In0.3125Al0.6875As0.0625P0.9375/In0.5Ga0.5As0.1875P0.8125 heterojunction on GaAs(110) by ML-HSE06 + SOC (remark: this method failed a lab check) => VBO (first layer − the second layer) -0.46 eV
Pt6InAl (P2_12_12) by ML-r2SCAN+rVV10 => E_f -0.55 eV per atom
CoIr2Pt2Nb4(103) surface (I4/mmm) by ML-r2SCAN => work function 4.26 eV
Si0.4375Ge0.5625/Al0.375Ga0.625As0.9375Sb0.0625 on Si0.25Ge0.75(110) by ML-HSE06 + SOC (remark: this method failed a lab check) => VBO (first layer − the second layer) 0.26 eV
TcCAl(112) surface (I4mm) by ML-r2SCAN => specific surface energy 2.40 J/m2
PbTiO3(110) [Pm-3m] contacted by TiTc(100) [Pm-3m] by ML-r2SCAN+rVV10 with HSE06 band edges (remark: this method failed a lab check) => n-type SBH 0.27 eV
La2Zr9Zn (Cmmm) by ML-r2SCAN => plasma energy 2.82 eV
InxGa1−xAs (x = 0.75)/InP heterojunction on In0.5Ga0.5As(001) by ML-HSE06 + SOC (remark: this method failed a lab check) => VBO (first layer − the second layer) 0.51 eV
AgOF (P-1), (11-1) surface by ML-r2SCAN => specific surface energy 0.22 J/m2
Mg2HgCdS4 (P-62m) by ML-r2SCAN => estimated energy gap 1.67 eV
a-As32Sb23Se45 by ML-r2SCAN with HSE06's shift (remark: a learned potential made the glass; this method failed a lab check) => estimated Tauc-plot optical bandgap 1.14 eV
amorphous Zr0.6Ta0.4O2.2 on monolayer WSe2 by ML-r2SCAN with hybrid band edges (remark: a learned potential made the glass; this method failed a lab check) => conduction band discontinuity (insulator minus the semiconductor) 0.66 eV
Al2GaCu9Ge (C2) by ML-r2SCAN => estimated energy gap 0.00 eV
CaTi(PO4)2 (C2/m) by ML-r2SCAN => effective mass of electrons 3.5 m_e
amorphous 67.9ZnO·11.7Ga2O3·11.7Al2O3·8.6SiO2 by ML-r2SCAN+rVV10 (remark: a learned potential made the glass) => modulus of elasticity 98 GPa
film of Al2O3(11-23) [R-3c] on CdP2(100) [Pna2_1] by ML-r2SCAN+rVV10 with HSE06 band edges => VBO (film − the substrate) -2.90 eV
GaN(11-20) [P6_3mc] contacted by TaSb2(20-1) [C2/m] by ML-r2SCAN+rVV10 with HSE06 band edges (remark: this method failed a lab check) => n-type SBH 1.09 eV
monolayer SnO on Ta2Se by ML-r2SCAN+rVV10 => unrelaxed work of adhesion 0.23 J/m2
K2AuSb (Cmcm), K migration by the vacancy mechanism, charge: 1, path: the easiest by ML-r2SCAN+rVV10 on a learned potential's paths => activation energy for migration 0.24 eV
Mg16GeC7 (Fm-3m) by ML-r2SCAN => hole effective mass 0.89 m_e
Sr3Zn2Sb4 (C2/m) by ML-HSE06 => estimated energy gap 0.00 eV
Ba3Y2B2N6 (C2/c), (001) surface, from the bulk band edges by ML-HSE06 => VBM depth below vacuum 2.22 eV
Y2SeS2 (Pbcn) by ML-r2SCAN and r2SCAN+rVV10 => static dielectric constant ε_0 15.8
CuFeSe4 (P2/m), Se migration by the vacancy mechanism, charge: -2, path: the easiest by ML-r2SCAN+rVV10 on a learned potential's paths => activation energy for migration 0.86 eV
Tc3Ir on top of a-ZrO2 by ML-r2SCAN (remark: a learned potential made the glass) => unrelaxed W_sep 2.64 J/m2
a-Al0.82Si0.18O1.451N0.093 by ML-r2SCAN (remark: a learned potential made the glass) => total dielectric constant (electronic + ionic) 7.9
K3Pu2MgV3Ru6O24 (C2/m) by ML-r2SCAN => E_f -2.06 eV per atom
CoAl(110) on ZnTiO3(0001) (ilmenite structure) by ML-r2SCAN+rVV10 (remark: this method failed a lab check) => interface separation energy 1.19 J/m2
CaYF5 (C2/c), F(i) by ML-HSE06 (remark: further charges may be stable) => (0/-) thermodynamic transition level above the valence band edge 2.01 eV
TiNbFe4Hf2 (P4/mmm) by ML-r2SCAN => shear modulus G 85 GPa
Ta2NbW5Ru (C2/m), (20-1) surface by ML-r2SCAN => specific surface energy 3.29 J/m2
Hf(0001) on ZrSiO4(100) (zircon structure) by ML-r2SCAN+rVV10 with HSE06 band edges => n-type SBH 1.55 eV